Estimates, from a fitted model

Columns: ML-estimated energy of formation [eV/atom]; ML-estimated heat conductivity [W/(m K)]
MnH8PdO8, -1.03 2.13
Ta2Ti, -0.02 15.5
Cr6Au, 0.10 8.0
Zn13Ho, -0.21 44.5
mercury(II) arsenide (#142), 0.07 1.81
indium(III) chloride (#148), -1.40 1.74
Sc11In6Ni6, -0.56 24.8
CuI4Pb, -0.47 0.395
SiCu3Sc2Te3Se13, -0.57 0.80
Li7PSe6, -1.14 1.49
HfAu0.82Al1.18, -0.63 13.4
Al2Zn, -0.05 139
Ni(AsS2)2, -0.31 2.57
Y3AlNiSe7, -1.59 1.09
Ce0.88Gd0.12O2, -3.79 7.6
Er3Te2O9, -2.75 2.04
NiCl3F11, -0.97 1.43
yttrium monohydride, -0.62 25.6
CdCuSi2 (#63), 0.03 36.1
K2CuS2, -0.97 1.35
Na3Sn2, -0.24 1.37
Mn2B2S5, -0.77 3.94
Co0.9Ir0.1O2, -1.01 13.8
Te2N2O9, -0.62 2.84